{"formula": "MgRbSbCl6", "sg": "C2", "xc": "ML-HSE06 hybrid DFT", "estimated E_gap [eV]": 4.50}
{"formula": "Nb3In5Sn6Sb2Se20", "sg": "C2/m", "xc": "ML-r²SCAN+rVV10", "estimated E_gap [eV]": 0.00}
{"formula": "Si0.125Ge0.75Sn0.125/Hg0.25Mg0.75S on Si0.75Ge0.25(001)", "xc": "ML-HSE06 + SOC", "remark": "this method failed a lab check", "valence band offset of Si0.125Ge0.75Sn0.125 with respect to Hg0.25Mg0.75S [eV]": 2.37}
{"formula": "Sc2FeBiO6(01-12) surface", "sg": "R3", "case": "from the bulk band edges", "xc": "ML-HSE06 hybrid DFT", "ionization energy [eV]": 5.60}
{"formula": "cubic TiN (100)/tetragonal PdSe (001) stack", "xc": "ML-r²SCAN+rVV10 with HSE06 band edges", "remark": "this method failed a lab check", "electron barrier height [eV]": 0.18}
{"formula": "GaCdNd", "sg": "P-62m", "xc": "ML-r2SCAN meta-GGA", "elastic shear modulus [GPa]": 45.4}
{"formula": "Hf8C3N4", "sg": "I4/mmm", "xc": "ML-r2SCAN meta-GGA", "elastic shear modulus [GPa]": 171}
{"formula": "amorphous W37Ta24In22Ga17 oxide", "xc": "ML-r²SCAN+rVV10", "remark": "a learned potential made the glass", "mass density [g/cm³]": 6.25}
{"formula": "Ti2Ba3O7", "sg": "Fmm2", "case": "H_i defect, in the growth that favours it most", "xc": "ML-r²SCAN with HSE06 band edges", "remark": "further charges may be stable", "formation energy (EF = Eg/2) [eV]": 0.33}
{"formula": "Ta3La/ZrO2 gate stack, with 2 O/nm² at the interface", "xc": "ML-r2SCAN meta-GGA", "remark": "a learned potential made the glass", "work of adhesion Wad for rigid separation [J m⁻²]": 3.39}
{"formula": "KMgF3", "sg": "P63/mmc", "case": "interstitial F", "xc": "ML-HSE06 hybrid DFT", "remark": "further charges may be stable", "(0/+1) charge transition level above the VBM [eV]": 0.91}
{"formula": "BiSb", "sg": "R3m", "case": "(12-32) surface", "xc": "ML-rev-vdW-DF2", "surface energy σ [J m⁻²]": 0.48}